Machine-learning estimates, not calculations

We ran estimated HSE06 on Na on In's site next to S on P's site in zinc-blende InP in F-43m and found that its binding energy (attraction positive) for Na_In(-1) + S_P(+1) → Na_In–S_P(0) is 0.86 eV.

We ran ML-predicted HSE06 on interstitial Cr next to interstitial Cu in zinc-blende ZnSe in F-43m and found that its energy gain upon Cr_i(0) + Cu_i(+1) → Cr_i–Cu_i(+1) is 0.41 eV.

When the Fe_Al-H_i complex in wurtzite AlN is calculated with estimated HSE06, the binding energy of the neutral pair is 2.35 eV.

When a Na interstitial beside Sr on the Sc site in cubic Sc2O3 in Ia-3 is calculated with ML-predicted HSE06, the binding energy (positive if they attract) (Fermi level at mid-gap) is 0.33 eV.